## Si(001)/WP2 interface, with interfacial Ir
ML-r2SCAN with HSE06 band edges results
remark: this method failed a lab check
electron barrier: 0.6 eV